formula & functional & remark & result \\
\hline
Al0.9375Ga0.0625As0.75Sb0.25/Al0.375Ga0.625As0.8125Sb0.1875 interface grown on GaAs(001) & ML-HSE06 + SOC & this method failed a lab check & valence band discontinuity ΔEv (positive if higher in Al0.9375Ga0.0625As0.75Sb0.25) -0.18 eV \\
InxGa1−xAs (x = 0.625)/InxAl1−xP (x = 0.3125) interface grown on In0.375Al0.625As(001) & ML-HSE06 + SOC & this method failed a lab check & valence band discontinuity ΔEv (positive if higher in In0.625Ga0.375As) 0.68 eV \\
ZnxCd1−xSe (x = 0.3125)/Al0.5625Ga0.4375As0.125Sb0.875 interface grown on Zn0.375Cd0.625Se(001) & ML-HSE06 + SOC & this method failed a lab check & valence band discontinuity ΔEv (positive if higher in Zn0.3125Cd0.6875Se) -1.37 eV \\
GaAs/Al0.5625Ga0.4375As0.3125P0.6875 interface grown on Ge(110) & ML-HSE06 + SOC & this method failed a lab check & valence band discontinuity ΔEv (positive if higher in GaAs) 0.55 eV \\
Al0.125Ga0.875As/Cd0.25Mg0.75S on GaAs(001) & ML-HSE06 + SOC & this method failed a lab check & valence band discontinuity ΔEv (positive if higher in Al0.125Ga0.875As) 2.17 eV \\
In0.25Ga0.75Sb/In0.3125Ga0.6875Sb on In0.25Al0.75As(001) & ML-HSE06 + SOC & this method failed a lab check & valence band discontinuity ΔEv (positive if higher in In0.25Ga0.75Sb) -0.02 eV \\
HgxMg1−xSe (x = 0.125)/In0.5625Al0.3125Ga0.125P interface grown on GaAs(001) & ML-HSE06 + SOC & this method failed a lab check & valence band discontinuity ΔEv (positive if higher in Hg0.125Mg0.875Se) -0.72 eV \\
ZnSe/InxAl1−xP (x = 0.6875) interface grown on InP(001) & ML-HSE06 + SOC & this method failed a lab check & valence band discontinuity ΔEv (positive if higher in ZnSe) -0.19 eV \\